In2BiCrO6 in P-1, T/K = 300
functional: ML-r2SCAN+U
phonon thermal conductivity of the isotopically pure crystal: 3 W m⁻¹ K⁻¹